{"formula": "hexagonal DyRu6Ge6(10-10)", "sg": "P6/mmm, #191", "xc": "ML-r2SCAN", "adsorption energy of CO calculated with the r²SCAN functional [eV]": -2.33}
{"formula": "monoclinic Si4Ge6Ru6Rh9", "sg": "Cm, #8", "xc": "ML-r2SCAN", "E_form [eV atom⁻¹]": -0.51}
{"formula": "amorphous Ir52Si48 oxynitride with 27% N", "xc": "an ML model of a learned potential", "mass density (ρ) [g/cc]": 4.55}
{"formula": "amorphous Zr41Co40Ta19 oxide", "xc": "ML-r²SCAN+rVV10", "remark": "a learned potential made the glass", "elastic modulus (E) [GPa]": 115}